YSnI5 (P63mc) was studied in ML-r2SCAN meta-GGA, where its estimated band gap equals 2.5 eV.
Within ML-r2SCAN meta-GGA, Ga2Ti3C2 (P-3m1) is found to have a formation energy of -0.8 eV/atom.
Within ML-r2SCAN meta-GGA, HgAcLi2S2O9 (C2/m) is found to have a formation energy of -2.1 eV/atom.
Within ML-r²SCAN+rVV10 with HSE06 band edges, Ti2GaN(0001) on 6H SiC(0001)B (remark: this method failed a lab check) is found to have an electron barrier of 0.4 eV.